Machine-learning estimates, not calculations

| Compound | Space group | System | Method | Remark | Result |
|---|---|---|---|---|---|
| polar orthorhombic HfO2 | No. 29 | complex of substitutional As on the Hf site and substitutional Sr on the Hf site | surrogate HSE06 | shallow levels aren't counted | trap level Et − Ev (-/3-) 3.78 eV |
| theta-Al2O3 | No. 12 | complex of a Be interstitial and a Fe interstitial | ML-predicted HSE06 | shallow levels aren't counted | trap level Et − Ev (2+/0) 4.92 eV |
| alpha-quartz SiO2 | No. 154 | complex of substitutional Ag on the Si site and a Cr interstitial | ML-predicted HSE06 | - | Eb (> 0 is attractive) for Ag(Si) (q = -2) + Cr(i) (q = +1) -> (Ag(Si)–Cr(i)) (q = -1) 4.15 eV |
| monoclinic ZrO2 | P21/c | Mg on Zr's site next to interstitial vanadium (V, which isn't a vacancy) | surrogate HSE06 | - | Eb (> 0 is attractive) for Mg(Zr) (q = -2) + vanadium(i) (q = 0) -> (Mg(Zr)–vanadium(i)) (q = -2) 0.54 eV |
| 4H-SiC | No. 186 | complex of substitutional Cl on the C site and substitutional Ti on the Si site | ML-estimated HSE06 | - | Eb (> 0 is attractive) for Cl(C) (q = +3) + Ti(Si) (q = 0) -> (Cl(C)–Ti(Si)) (q = +3) 0.95 eV |
| ordered crystalline ZnGaInO4 | - | S diffusing interstitially, 2- charge state | ML-r2SCAN | - | migration barrier 1.15 eV |
| GaN | - | complex of substitutional As on the N site and a Na interstitial | estimated HSE06 | - | Eb (> 0 is attractive) for Fermi energy at the conduction band edge 0.26 eV |
| β-Ga2O3 | No. 12 | complex of substitutional Cl on the O site and substitutional Se on the O site | estimated HSE06 | shallow levels aren't counted | trap level Et − Ev (5+/3+) 0.47 eV |